# Learned estimates of DFT results for possibly hypothetical materials (not calculations)

| compound | space group | system | theory | result |
|---|---|---|---|---|
| (010)-oriented Ba₂Rh₃ surface | Cmce, No. 64 | - | ML-RPBE | ΔE_N (RPBE) -0.16 eV |
| (310)-oriented NbMo₁₅ surface | Pm3̄m, No. 221 | - | ML-RPBE | ΔE_H (RPBE) -0.64 eV |
| (112̄0)-oriented MgCr₄O₈ surface | R3̄m, No. 166 | - | ML-DFT-r2SCAN | r2SCAN-calculated oxygen adsorption energy ΔE_O 0.50 eV |
| (001)-oriented Ta₄As₃ surface | Cmcm, No. 63 | - | an ML model of the study of adsorption in HSE06+D4 (starting from r²SCAN+rVV10's structures) | HSE06-D4 adsorption energy of CO -2.43 eV |
| (100)-oriented Mg₄RuPb surface | Immm, No. 71 | - | an ML model of the study of adsorption in HSE06+D4 (starting from r²SCAN's structures) | E_ads(F) from HSE06+D4 -2.34 eV |
| (112̄0)-oriented MoSiN₃H surface | R3m, No. 160 | - | ML-RPBE | COOH adsorption energy using the revised PBE functional of Hammer, Hansen and Nørskov -1.45 eV |
| Sr2CaMg9 | R-3m | (01-12) surface | ML-BEEF-vdW, on RPBE's structures | BEEF-vdW adsorption energy of CO -0.94 eV |
| (211)-oriented Ca₃AgAu₃ surface | Imm2, No. 44 | - | ML-BEEF-vdW, on RPBE's structures | E_ads(H) from BEEF-vdW -0.15 eV |
| (121)-oriented Sc₄NiTe₃ surface | P2/c, No. 13 | - | ML-RPBE | ΔE_N (RPBE) -1.72 eV |
| (010)-oriented HgAu₂SiSeS₃ surface | Cm, No. 8 | - | an ML model of the study of adsorption in HSE06 (starting from r²SCAN's structures) | C adsorption energy (HSE06) 4.46 eV |
| (100)-oriented Tm₂GeH₅ surface | P2₁/c, No. 14 | - | ML-RPBE | ΔE_H (RPBE) 0.10 eV |
| (100)-oriented Ba₃Sr₃Si₄As₂ surface | I4̄2m, No. 121 | - | ML-DFT-r2SCAN | NH₃ adsorption energy (r2SCAN) -0.84 eV |